ML-r²SCAN+rVV10 with HSE06 band edges predicts that Ni (001) deposited on Na2O (111) has an n-type SBH of 2.51 eV.
ML-RPBE gives the (0001) surface plane of Hf3Ti2La3 (P6_3/mcm, No. 193) a DFT-RPBE adsorption energy E_ads of N of -2.72 eV.
ML-r²SCAN+rVV10 with HSE06 band edges predicts that cubic Rb3AuO (110) grown on α-SrTa2O6 (100) has a barrier height for holes going from Rb3AuO to SrTa2O6 of 3.47 eV.
ML-r²SCAN predicts that Li4PdH5 (I4/m, No. 87) has a Drude plasma energy ħΩ_p of 4.24 eV.